ML estimates for materials that may not exist.

Calculations on a Co2Si contact on BeTe (001) with ML-r2SCAN yield an interface energy of 1.80 J/m².
Calculations on a Mo contact on H-terminated diamond (111) with ML-r2SCAN yield an interface energy of 2.12 J/m².
With ML-r2SCAN, we obtain for a NbPt2 contact on BeTe (110) an interface energy of 1.18 J/m².
With ML-r2SCAN, we obtain for an Ir2P contact on ZnSe (001) an interface energy of 1.16 J/m².
With ML-r2SCAN, we obtain for an Er2Pt contact on H-terminated diamond (111) an interface energy of 0.10 J/m².
With ML-r2SCAN, we obtain for a LaPb3 contact on Si (100), with Mg segregated at the interface an interface energy of 0.60 J/m².
With ML-r2SCAN, we obtain for a LaCu2 contact on InAs (100) an interface energy of -1.32 J/m².
Calculations on a LaPd3 contact on ZnSe (001) with ML-r2SCAN yield an interface energy of -0.32 J/m².
Calculations on a Sc5Si3 contact on β-Ga2O3 (001) with ML-r2SCAN yield an interface energy of -3.55 J/m².
With ML-r2SCAN, we obtain for a LaRu2 contact on InAs (100) an interface energy of -1.38 J/m².
With ML-r2SCAN, we obtain for a TiC contact on AlGaSb2 (110) an interface energy of 0.99 J/m².
Calculations on a WSi2 contact on InAlP2 (001) with ML-r2SCAN yield an interface energy of 1.89 J/m².